Learned estimates of DFT results for possibly hypothetical materials:

1. Ge₇Sn with an a-Hf₀.₈Y₀.₂O₁.₉ overlayer: ML-r²SCAN with hybrid band edges (remark: a learned potential made the glass; this method failed a lab check) electron barrier 3.1 eV